Estimated by a model fitted to DFT

compound; theory; remark; work per unit area to separate the interface into two free surfaces [J/m^2]
film of tetragonal BaTiO₃ (110) on tetragonal CuGaSe₂ (101); ML-predicted r2SCAN+rVV10; -; 0.72
film of cubic PdSb₂ (100) on hexagonal CrSi₂ (101̄0); ML-predicted r2SCAN+rVV10; this method failed a lab check: work of separation; 2.12